Estimated by a model fitted to DFT

## P4/mbm Nb3Si2(110) on P4/mbm Mo3B2(201)
ML-estimated r2SCAN+rVV10 results
W_sep: 4.66 J m-2

## WC-type zirconium monotelluride (10-11)/hexagonal cadmium selenide (10-10) interface
ML-estimated r2SCAN+rVV10 results
remark: this method failed a lab check: work of separation
W_sep: 1.41 J m-2

## P-3m1 TiTe2(0001) on P42/nmc ZrO2(101)
ML-estimated r2SCAN+rVV10 results
remark: this method failed a lab check: work of separation
W_sep: 0.45 J m-2

## hexagonal copper(II) sulfide (0001)/trigonal nickel ditelluride (0001) interface
ML-estimated r2SCAN+rVV10 results
W_sep: 0.98 J m-2